| crystal | space group | system | theory | remark | result |
|---|---|---|---|---|---|
| (100)-oriented In₈CuAgSn₂ surface | P4/nbm | - | ML-r2SCAN | - | work function Φ 4.11 eV |
| Li₂ZnGeSe₄ | I-4 | temperature: 300 | ML-r2SCAN | - | isotropic average of the lattice thermal conductivity tensor at 300 K without isotopic disorder (phonon Boltzmann equation, r2SCAN meta-GGA) 6.9 W m-1 K-1 |
| amorphous tantalum barium oxide (Ba/(Ta+Ba) = 0.23) | - | - | ML-r2SCAN with HSE06's shift | a learned potential made the glass; this method failed a lab check | estimated Tauc-plot optical bandgap 4.81 eV |
| Cs₂AgTaS₄ | Fddd | - | ML-HSE06 | - | estimated Eg 3.58 eV |
| Li3Pm2TaAl6 | P-6m2 | - | ML-r2SCAN | - | shear modulus G 49.0 GPa |
| Ni₂AlC | R3m | - | ML-r2SCAN | - | plasma energy ħω_p 4.70 eV |
| (611)-oriented Ca₄Bi₃ surface | I-43d | - | ML-PBEsol | - | work function Φ 3.50 eV |
| monolayer BiOCl on Os(10-10) | - | - | ML-r2SCAN+rVV10 | - | ideal work of separation (unrelaxed) 0.63 J/m² |
| amorphous AlSiZrHfON (20.6 at.% Al, 11.3 at.% Si, 5.6 at.% Zr, 2.8 at.% Hf, 38.2 at.% O and 21.5 at.% N) | - | - | ML-r2SCAN+rVV10 | a learned potential made the glass | modulus of elasticity in tension 161 GPa |
| rhodium(111) in contact with yttrium tantalate (010) | - | - | ML-r2SCAN+rVV10 | this method failed a lab check | work of separation 0.92 J/m² |
| CaMgCrO₅ | P-1 | Mg monovacancy | ML-r2SCAN with HSE06 band edges | further charges may be stable | (0/−) acceptor level above the valence band 1.49 eV |
| Ba6Li6TeSeS10 | Pna21 | - | ML-r2SCAN and r2SCAN+rVV10 | - | clamped-ion dielectric permittivity ε(∞) 5.13 |
| monolayer InSe on TiN(100) | - | - | ML-r2SCAN+rVV10 with HSE06 band edges | this method failed a lab check | electron barrier height -0.11 eV |
| Zr₇Ga₂Cu₇Se₄S₁₂ | C2 | - | ML-r2SCAN | - | αV/3 at 300 K 11.6 ppm/K |
| amorphous Si53Ta47 oxide | - | - | ML-r2SCAN | a learned potential made the glass | low-frequency dielectric constant 8.5 |
| amorphous Sr35Si33Al32 oxide | - | - | ML-r2SCAN | a learned potential made the glass | formation energy -3.17 eV atom⁻¹ |
| silver(110)/monolayer hafnium disulfide junction | - | - | ML-r2SCAN+rVV10 with HSE06 band edges | this method failed a lab check | electron barrier height 0.23 eV |
| amorphous titanium niobium oxide (Nb/(Ti+Nb) = 0.49) | - | - | ML-r2SCAN+rVV10 | a learned potential made the glass | modulus of elasticity in tension 92 GPa |
| ZrP₂Te₆ | P4₂/m | - | ML-GW (G₀W₀@r2SCAN) | - | estimated Eg 1.21 eV |
| Zn2Ca11O13 | Immm | (011) surface | ML-r2SCAN+U | - | ionization energy 4.26 eV |
| hexagonal LaZn₅(0001)/B1 magnesium oxide (100), coincidence cell 2 | - | - | ML-r2SCAN+rVV10 with HSE06 band edges | this method failed a lab check | electron barrier height 3.17 eV |
| (100)-oriented Tl₂Sc₂SSe₃ surface | C2 | - | ML-r2SCAN+rVV10 | - | surface energy per unit area 0.38 J/m² |
| Zn₂Al₃Sb₃Se₂ | Imm2 | - | ML-r2SCAN | - | high-frequency dielectric constant ε∞ (r2SCAN) 8.8 |
| amorphous Nb–Hf–B–C (45 at.% Nb, 17 at.% Hf, 28 at.% B and 10 at.% C) | - | - | ML-r2SCAN | a learned potential made the glass | mass density 8.87 g/cc |